Estimates, from a fitted model

# ML-estimated low-frequency dielectric constant; ML-estimated energy of formation [eV/atom]; ML-estimated mean atomic volume [Å³]; ML-estimated energy gap [electron volts]
Cu(OK)I | 6.7 -1.12 27 2.2
Ba4O13Te2Zn3 | 15.8 -2.31 13.8 3.6
BaTiGe3O9 | 12.3 -2.46 14.1 3.9
Ta2ZrCuO8 | 30.4 -2.88 11.4 2.2
vanadium(V) chloride | 5.4 -1.08 26 1.9
Ti2MnPb0.6Co0.4O6 | 75 -2.65 11.2 2.0
PrSr4B3O10 | 11.1 -3.22 14.0 5.7
Ti2Sm2O2Se5 | 35.4 -2.19 20 0.40
Na5Te2F13 | 6.6 -2.59 14.4 5.6
MnCeHO4 | 18.7 -2.58 10.9 2.0
RbAlSi2O6 | 5.8 -3.14 14.5 7.4
La3YCa3O9 | 26.1 -3.57 15.6 5.3
AuMnO2 | 11.6 -1.28 12.5 1.5
Pr0.05La1.95SrCu2O6.03 | 30.6 -2.61 13.4 1.7
SrClBr | 8.2 -2.71 29 6.7
Ba2YNb0.6Ta0.4La0.016O6.032 | 40.5 -3.45 15.1 3.9
Sb2Se2O | 85 -0.62 23 1.3
Cm YBa4B3O10 | 11.7 -3.22 15.2 5.5
Ca0.84Sr0.16MnO3 | 37.3 -2.58 10.6 1.4
Pt0.1Cu0.9O | 12.4 -0.76 10.5 1.3
Li0.05Zn0.744Mg0.186Ti0.02S | 8.3 -1.16 20 3.5
PrGdO3 | 25.7 -3.76 15.1 5.2
Cs2B4Se7 | 6.8 -0.58 27 2.6
Sm2S2HfN2 | 27.2 -2.11 18.5 1.9